Learned estimates of DFT results for real and hypothetical materials:

Calculations on monoclinic Ba8BeHgTe9 in C2 with ML-hybrid DFT (HSE06) yield a high-frequency dielectric constant of 5.84.

Calculations on migration of the Ba vacancy in monoclinic BaMoO$_{4}$ in P2/c, monoclinic (ion charge: 2, path: the easiest) with ML-HSE06 on a learned potential's paths yield a migration barrier of 1.31 eV.